Surrogate-model predictions

With surrogate hybrid DFT (HSE06), we obtain for a Cl–Cl defect pair (Cl_C–Cl_i) in 4H-CSi [P63mc] a complex binding energy (> 0 is attractive) for p-type limit, E_F = E_v of -1.23 eV. Calculations on a B–P defect pair (B_Al–P_O) in sapphire (Al2O3) with surrogate hybrid DFT (HSE06) yield a complex binding energy (> 0 is attractive) for p-type limit, E_F = E_v of 2.01 eV. With ML-hybrid DFT (HSE06), we obtain for F on O's site next to Re on In's site in bixbyite In2O3 [Ia-3] a complex binding energy (> 0 is attractive) for neutral defects of -0.26 eV. Calculations on a F–Fe defect pair (F_O–Fe_i) in monoclinic HfO2 [P21/c] with ML-hybrid DFT (HSE06) yield a complex binding energy (> 0 is attractive) for (F_O-Fe_i)^{••} from F_O^{•} + Fe_i^{•} of -0.17 eV. Calculations on Al on Ga's site next to interstitial Cl in wurtzite GaN [P63mc] with ML-estimated hybrid DFT (HSE06) yield a complex binding energy (> 0 is attractive) for (Al_Ga-Cl_i)′ from Al_Ga^{×} + Cl_i′ of 0.33 eV. With surrogate hybrid DFT (HSE06), we obtain for a Ta–Ti defect pair (Ta_Zr–Ti_Zr) in monoclinic O2Zr [P21/c] a complex binding energy (> 0 is attractive) for (Ta_Zr-Ti_Zr)^{×} from Ta_Zr^{•} + Ti_Zr′ of 0.28 eV. With ML-hybrid DFT (HSE06), we obtain for a Sc–vacancy defect pair (Sc_Si–V_O) in low quartz (O2Si) a complex binding energy (> 0 is attractive) for neutral defects of 2.83 eV. Calculations on Pd on Si's site next to interstitial Cl in diamond cubic Si [Fd-3m] with ML-predicted hybrid DFT (HSE06) yield a complex binding energy (> 0 is attractive) for neutral defects of 1.47 eV. Calculations on a Be–Cr defect pair (Be_Ga–Cr_i) in beta-Ga2O3 [C2/m] with ML-hybrid DFT (HSE06) yield a complex binding energy (> 0 is attractive) for Fermi level at the host's own trapped hole's level of 1.25 eV. With ML-predicted hybrid DFT (HSE06), we obtain for interstitial Mn next to interstitial Ni in zinc-blende InP [F-43m] a complex binding energy (> 0 is attractive) for (Mn_i-Ni_i)^{×} from Mn_i^{×} + Ni_i^{×} of 0.34 eV.